Surrogate-model predictions

estimated r2SCAN+rVV10 predicts that a film of Rh2S3(100) (Pbcn) on CsBr(110) (Pm-3m) has a work of interfacial separation of 0.4 J/m^2. estimated r2SCAN+rVV10 predicts that P63/mmc MnAs(10-10) on I4/mmm Gd2BiO2(001) has a work of interfacial separation of 2.2 J/m^2. estimated r2SCAN+rVV10 gives C2/m Ni3Sn4(100) on P-3m1 CaI2(0001) (remark: this method failed a lab check: work of separation) a work of interfacial separation of 0.5 J/m^2. estimated r2SCAN+rVV10 gives a film of YSb(100) (Fm-3m) on CuI(100) (F-43m) (remark: this method failed a lab check: work of separation) a work of interfacial separation of 0.9 J/m^2. estimated r2SCAN+rVV10 gives a film of Ti4O5(100) (I4/m) on Cr3Si(100) (Pm-3n) a work of interfacial separation of 3.4 J/m^2. estimated r2SCAN+rVV10 gives a film of Zr5Te6(11-20) (P-3m1) on InGaAs2(100) (P-4m2) [zincblende (110)] (remark: this method failed a lab check: work of separation) a work of interfacial separation of 1 J/m^2. estimated r2SCAN+rVV10 gives Pm-3m CoGa(110) on Pm-3m HfIr3(100) a work of interfacial separation of 4.6 J/m^2. estimated r2SCAN+rVV10 predicts that a film of NbP(001) (I41md) on CoSi(100) (P213) has a work of interfacial separation of 4.2 J/m^2.